Output of a DFT surrogate for real and hypothetical materials

DyClF2 (P21/m) / ML-r2SCAN / energy separation ΔE to the next valence band 0.014 eV